Estimated by a model fitted to DFT

crystal, space group, system, theory, binding energy (positive if they attract) (Fermi level at the valence band's top) [eV]
wurtzite GaN, P63mc, "substitutional phosphorus on the nitrogen sublattice next to an extra, interstitial chromium atom", ML-predicted HSE06, 0.26